ML-r2SCAN with HSE06 band edges gives a Si dopant on a N site in Zn2BPN4 in I-4 (remark: further charges may be stable) a donor ionization energy (1+/0) of 2.65 eV.
ML-r2SCAN+rVV10 gives C5H6BrIN4 in C2/c a predicted smallest valence-to-conduction band separation at the same k-point of 3.19 eV.
ML-r2SCAN + SOC gives AgScSe2O8 in R-3 a valence-band spin-splitting coefficient α of 0.0000 eV Å.
ML-r2SCAN+U+rVV10 gives Mn4Mg3Rb6I12Br8 in Fm-3 an energy of the next same-spin conduction band above the lowest conduction band of 0.04 eV.